| formula | space group | functional | formation energy per atom [eV/atom] |
|---|---|---|---|
| orthorhombic Ru₂Fe₂SiAs | Pmc2₁, No. 26 | ML-r2SCAN | -0.23 |